{"formula": "InBH4", "sg": "No. 216", "case": "(210) face", "xc": "ML-r²SCAN", "ionization potential (IP) [eV]": 6.0}
{"formula": "CdTe2", "sg": "Cc", "case": "(001) surface", "xc": "ML-r2SCAN+rVV10", "ionization potential (IP) [eV]": 5.0}
{"formula": "PbTeO3", "sg": "R-3", "case": "(3-1-21) surface", "xc": "ML-r²SCAN", "ionization potential (IP) [eV]": 5.3}
{"formula": "MnCl2", "sg": "No. 225", "case": "(111) face", "xc": "ML-r²SCAN", "ionization potential (IP) [eV]": 7.1}
{"formula": "LiScO2", "sg": "No. 166", "case": "(10-14) face", "xc": "ML-r²SCAN", "ionization potential (IP) [eV]": 5.4}
{"formula": "C30H36S4", "sg": "P-1", "case": "(001) surface", "xc": "ML-r2SCAN+rVV10", "ionization potential (IP) [eV]": 4.1}
{"formula": "SrMn2O4", "sg": "No. 57", "case": "(131) face", "xc": "ML-r2SCAN+U+rVV10", "ionization potential (IP) [eV]": 4.6}
{"formula": "Y3O3SeF", "sg": "R-3m", "case": "(10-17) surface", "xc": "ML-r²SCAN", "ionization potential (IP) [eV]": 4.8}
{"formula": "Ca3Ga2Te6", "sg": "No. 7", "case": "(11-2) face", "xc": "ML-r²SCAN", "ionization potential (IP) [eV]": 5.2}
{"formula": "Li2CuTaTe4", "sg": "No. 111", "case": "(001) face", "xc": "ML-r²SCAN", "ionization potential (IP) [eV]": 4.4}
{"formula": "Cs3ScF6", "sg": "No. 14", "case": "(10-2) face", "xc": "ML-r²SCAN", "ionization potential (IP) [eV]": 6.6}
{"formula": "Zr3GeO8", "sg": "No. 10", "case": "(100) face", "xc": "ML-r²SCAN", "ionization potential (IP) [eV]": 7.7}
{"formula": "K2MnGeS4", "sg": "No. 70", "case": "(001) face", "xc": "ML-r²SCAN", "ionization potential (IP) [eV]": 4.6}
{"formula": "RaMgBr2F2", "sg": "No. 36", "case": "(010) face", "xc": "ML-r²SCAN", "ionization potential (IP) [eV]": 7.2}
{"formula": "Sr2Sb2Te5", "sg": "No. 19", "case": "(013) face", "xc": "ML-r²SCAN", "ionization potential (IP) [eV]": 4.8}
{"formula": "Na3Ca2PN4", "sg": "P21", "case": "(10-1) surface", "xc": "ML-r²SCAN", "ionization potential (IP) [eV]": 2.0}
{"formula": "Sr2GeS4", "sg": "No. 62", "case": "(112) face", "xc": "ML-r2SCAN+rVV10", "ionization potential (IP) [eV]": 5.3}
{"formula": "AuRhSe2", "sg": "No. 166", "case": "(0001) face", "xc": "ML-r²SCAN", "ionization potential (IP) [eV]": 5.3}
{"formula": "NbOI2Cl", "sg": "No. 5", "case": "(110) face", "xc": "ML-r2SCAN+rVV10", "ionization potential (IP) [eV]": 6.5}
{"formula": "SrLaGaO4", "sg": "No. 17", "case": "(510) face", "xc": "ML-r²SCAN", "ionization potential (IP) [eV]": 5.4}
{"formula": "GeC", "sg": "No. 58", "case": "(100) face", "xc": "ML-r²SCAN", "ionization potential (IP) [eV]": 5.3}
{"formula": "Ge2WO5", "sg": "No. 2", "case": "(001) face", "xc": "ML-r²SCAN", "ionization potential (IP) [eV]": 6.0}
{"formula": "MgHf2SnN4", "sg": "No. 31", "case": "(110) face", "xc": "ML-r²SCAN", "ionization potential (IP) [eV]": 4.4}
{"formula": "SrTeF", "sg": "No. 12", "case": "(001) face", "xc": "ML-r2SCAN+U", "ionization potential (IP) [eV]": 5.5}
{"formula": "Ge24Te14Se7S3", "sg": "R3", "case": "(10-17) surface", "xc": "ML-r²SCAN", "ionization potential (IP) [eV]": 4.9}
{"formula": "SbON", "sg": "No. 12", "case": "(110) face", "xc": "ML-r²SCAN", "ionization potential (IP) [eV]": 5.7}
{"formula": "Mg2TeS", "sg": "P-4m2", "case": "(112) surface", "xc": "ML-r2SCAN+rVV10", "ionization potential (IP) [eV]": 6.0}
{"formula": "K2BaCr2O8", "sg": "No. 166", "case": "(0001) face", "xc": "ML-r²SCAN", "ionization potential (IP) [eV]": 5.3}
{"formula": "CHCuN7", "sg": "No. 19", "case": "(111) face", "xc": "ML-r2SCAN+rVV10", "ionization potential (IP) [eV]": 6.3}
{"formula": "B4WSO12", "sg": "No. 212", "case": "(100) face", "xc": "ML-r2SCAN+U+rVV10", "ionization potential (IP) [eV]": 8.5}
{"formula": "Mn3SiSe5", "sg": "P21/c", "case": "(11-2) surface", "xc": "ML-r2SCAN+rVV10", "ionization potential (IP) [eV]": 5.4}
{"formula": "FrMgSb", "sg": "No. 194", "case": "(10-10) face", "xc": "ML-r2SCAN+rVV10", "ionization potential (IP) [eV]": 2.8}